Estimates from a network trained on simulations for known or invented materials (not simulated directly).

Calculations on SrLu₆Si₂S₁₄ [P3̄m1, #164] with ML-r²SCAN yield a formation energy per atom of -1.91 eV per atom.
Calculations on melt-quenched amorphous Te₀.₅₈As₀.₂₂Ga₀.₁₂Sb₀.₀₈ with ML-r²SCAN+D3 (remark: a learned potential made the glass) yield an estimated E_g excluding tail states of 1.02 eV.
With ML-HSE06, we obtain for Mg₂Al₂O₅ [C2/m, #12] a static dielectric constant of 9.7.
Calculations on a Ni₃Sn₄ contact on Si(001), with La segregation with ML-r²SCAN with HSE06 band edges (remark: this method failed a lab check) yield a Schottky barrier to the conduction band of 0.40 eV.
Calculations on a neutral Ba vacancy in BaPdF4 [I4/mcm] (Ba-rich) with ML-r²SCAN yield a defect formation energy of 10.49 eV.
With ML-r²SCAN+rVV10, we obtain for the Ag(111)–YTaO₄(010) interface (remark: this method failed a lab check) a reversible work per unit area to separate the interface into two free surfaces of 0.52 J/m^2.
Calculations on melt-quenched amorphous Hf₀.₆Lu₀.₄O₁.₈ with ML-r²SCAN (remark: a learned potential made the glass) yield a static k value of 17.4.
With ML-r²SCAN+rVV10, we obtain for melt-quenched amorphous Si₀.₅₅Bi₀.₃₂Y₀.₁₃O₁.₇₈ (remark: a learned potential made the glass) an energy of formation of -2.63 eV per atom.
With ML-r²SCAN, we obtain for the MgGa₄Te₇ (100) surface [P2₁, #4] a specific surface energy of 0.27 J/m^2.
Calculations on a Pd₂Si contact on 3C-SiC(001) with ML-r²SCAN yield an interfacial energy of 1.65 J/m^2.
Calculations on the NbV₃Cr₄Mg₄ (101̄2) surface [P3̄m1, #164] with ML-GGA-PBEsol yield a vacuum work function of 3.87 eV.
With ML-r²SCAN+rVV10, we obtain for bilayer LiFeP2Se6 (remark: this method failed a lab check) an energy per unit area required to separate the layers of 0.254 J/m^2.